# Values estimated by a neural network for real and hypothetical materials (not first-principles results)

Si3P4 (P-43m); ML-r²SCAN; hole polaron binding energy: 7.0 meV
ZnInGaTe4 (I-4); ML-r2SCAN+rVV10 and r2SCAN; hole polaron binding energy: 10.0 meV
BaBeSi2N4 (I-4, #82); ML-r²SCAN; hole polaron binding energy: 178 meV
Cu6HfWS8 (copper hafnium tungsten sulfide) (F-43m, #216); ML-r²SCAN; hole polaron binding energy: 7.9 meV
RbKMnS3 (rubidium potassium manganese sulfide) (P-1, #2); ML-r2SCAN+rVV10 and r2SCAN; hole polaron binding energy: 78 meV
Sr8Ca4P6O3 (P1); ML-r²SCAN; hole polaron binding energy: 79 meV
InCoO3 (indium cobalt oxide) (R-3, #148); ML-r2SCAN+U; hole polaron binding energy: 156 meV
Cu6ZrMoSe8 (copper zirconium molybdenum selenide) (F-43m, #216); ML-r²SCAN; hole polaron binding energy: 4.3 meV
Cu2HgGeO4 (Pmn21); ML-r²SCAN; hole polaron binding energy: 86 meV
InSiSN3O10 (P2_13, #198); ML-r²SCAN; hole polaron binding energy: 419 meV
Cs2Dy2SiSnS8 (C2/c, #15); ML-r2SCAN+rVV10 and r2SCAN; hole polaron binding energy: 100 meV
ordered Sr0.5Ca1.5Sn (Pmc2_1, #26); ML-r²SCAN; hole polaron binding energy: 11.3 meV
SbPSe3S (P1, #1); ML-r2SCAN+rVV10 and r2SCAN; hole polaron binding energy: 33 meV
Li5YO4 (P2/m); ML-r²SCAN; hole polaron binding energy: 367 meV
Ag3NbS4 (silver niobium sulfide) (I-42m, #121); ML-r²SCAN; hole polaron binding energy: 16.3 meV
NaBaY(BO3)2 (R-3, #148); ML-r²SCAN; hole polaron binding energy: 319 meV
Y2Zr3Pt6Sb6 (yttrium zirconium platinum antimonide) (Cm, #8); ML-r²SCAN; hole polaron binding energy: 5.0 meV
ScTiNbO6 (P-3m1); ML-r²SCAN; hole polaron binding energy: 286 meV
YAgSnTe3 (yttrium silver tin telluride) (P2_1/m, #11); ML-r2SCAN+rVV10 and r2SCAN; hole polaron binding energy: 14.4 meV
cobalt(IV) oxide (P2/m, #10); ML-r2SCAN+U+rVV10 and r2SCAN+U; hole polaron binding energy: 33 meV
ZnGa2SeS3 (P1, #1); ML-r²SCAN; hole polaron binding energy: 42 meV
K4Li2WNiAs4 (I222, #23); ML-r2SCAN+rVV10 and r2SCAN; hole polaron binding energy: 32 meV
SrSnOTe (Pnma, #62); ML-r2SCAN+rVV10 and r2SCAN; hole polaron binding energy: 32 meV
triclinic bichromate of potash; ML-r²SCAN; hole polaron binding energy: 337 meV
Ag2GeP2 (I-42d, #122); ML-r²SCAN; hole polaron binding energy: 2.66 meV
M′-type neodymium orthotantalate; ML-r²SCAN; hole polaron binding energy: 251 meV
C3BiO4Se3 (Amm2, #38); ML-r²SCAN; hole polaron binding energy: 88 meV
BaSn4S5 (barium tin sulfide) (Immm, #71); ML-r2SCAN+rVV10 and r2SCAN; hole polaron binding energy: 20.5 meV
CsDyGeTe4 (P2_12_12_1, #19); ML-r2SCAN+rVV10 and r2SCAN; hole polaron binding energy: 19.3 meV
TbGa2O4Cl (I-42m, #121); ML-r²SCAN; hole polaron binding energy: 273 meV
In4B2Se6S3 (Fmmm, #69); ML-r2SCAN+rVV10 and r2SCAN; hole polaron binding energy: 41 meV
BeAl2TeS3 (P1, #1); ML-r²SCAN; hole polaron binding energy: 58 meV